Estimates, from a fitted model

Columns: ML-estimated electrical resistivity [μΩ cm]; ML-estimated Young's modulus E [GPa]; ML-estimated volume per atom V₀ [Å³]; ML-estimated Debye temperature [K]; ML-estimated enthalpy of formation [eV/at.]
Zr$_2$Al$_2$C$_3$ is 39.4 333 12.52 710 -0.77
Ta$_3$Os is 32.6 315 16.88 320 -0.33
CaNi2Pb4 is 48.9 64 22.7 180 -0.22
SnAu$_2$ is 27.2 72 19.47 160 -0.12
LuEu$_3$B$_2$ is 228 49.7 26.3 180 -0.34
Sr$_{0.5}$Eu$_{0.5}$ is 55 17.4 51.1 130 -0.07
NbPtAl is 105 214 16.65 330 -0.77
Hf1.77Zr0.23Si is 45.2 237 18.74 350 -0.80
Zr$_2$Ge is 36.5 214 19.82 400 -0.84
NaNdAl$_3$ is 35.9 87 22.2 360 -0.37
AlMo is 31.6 246 15.11 480 -0.28
Co2Pd is 8.1 200 12.40 390 -0.02
BiCuPO is 97 61 18.05 200 -0.63
ZnInTi is 59 139 17.98 330 -0.25
TbTi2 is 108 68 21.9 240 -0.02
MgFeAs is 238 106 15.88 320 -0.41
LuGe$_2$ (P6$_3$/mmc) is 46.7 121 19.56 280 -0.62
PrNi$_2$B$_2$Ir is 56 219 12.77 400 -0.55
TeZrTaNbC$_4$ is 106 231 13.39 440 -0.63
LaAgIn$_3$ is 26.3 72 24.9 210 -0.46
TiCaIn is 101 78 24.9 270 -0.34
SrFe$_2$P$_{0.8}$As$_{1.2}$ is 213 113 18.02 310 -0.72
Y4AgPd is 120 53 26.3 200 -0.45
BaCr$_2$C$_2$ is 148 138 14.87 390 -0.17